Estimated by a model fitted to DFT

Task: estimate the ML-HSE result for the H_C-N_i associate in 3C-SiC (remark: shallow levels aren't counted).
Answer: transition level above valence band (+1/0) 1.29 eV

Q: What does ML-HSE give for Be on Ga's site next to Br on O's site in β-Ga2O3 (C2/m) (remark: shallow levels aren't counted)?
A: The transition level above valence band (+1/0) is 0.71 eV.

Task: estimate the ML-predicted HSE result for Ga on Al's site next to In on Al's site in alpha-Al2O3 (R-3c) (remark: shallow levels aren't counted).
Answer: transition level above valence band (+1/0) 0.25 eV

Q: What does estimated HSE give for the C_O-O_i associate in monoclinic ZrO2 (remark: shallow levels aren't counted)?
A: The transition level above valence band (+4/+2) is 2.6 eV.

Q: What does ML-HSE give for a vacancy of N next to interstitial Cr in wurtzite GaN (P63mc) (remark: shallow levels aren't counted)?
A: The transition level above valence band (+1/0) is 2.51 eV.